ML estimates (not first-principles results).

According to ML-r2SCAN+rVV10, monolayer WS2 on AuIn2(111) has a Wad (unrelaxed) of 0.4 J/m^2.
At the ML-r2SCAN with HSE06 band edges level, AuCu on CdSe(000-1) (remark: this method failed a lab check) shows an n-SBH of 0.2 eV.
According to ML-DFT (r2SCAN), tetragonal As1 Ga1 O4 (I-4) has a high-frequency dielectric constant ε∞ (r2SCAN) of 2.6.
At the ML-r2SCAN+rVV10 with HSE06 band edges level, Zr on Ac's site in AcCl3 (P63/m) (in the growth that favours it most) (remark: further charges may be stable) shows a defect formation energy E^f for a mid-gap Fermi level of 1.2 eV.
At the ML-r2SCAN+rVV10 level, CsLiCdSe2 (I-4m2) shows an average lattice thermal conductivity κL at 300 K without isotope scattering (Boltzmann transport equation, r2SCAN) of 1.4 W/mK.
According to ML-DFT (r2SCAN), an amorphous SiO2/HfO2 stack with a layer of gallium oxide at a cation areal density of 3.6×10¹⁴ cm⁻² (remark: a learned potential made the glass; this method failed a lab check; the HfO2 is largely crystalline) has a threshold-voltage change (ΔVTH) of 0.13 V.
At the ML-DFT (r2SCAN) level, hexagonal Ag8 Au2 Pd6 Zn28 Zr9 (P6_3/mmc) shows an E_form of -0.3 eV/atom.
According to an ML model of a learned potential, amorphous Si80Al10La10 oxide has a mass per unit volume of 2.6 g cm⁻³.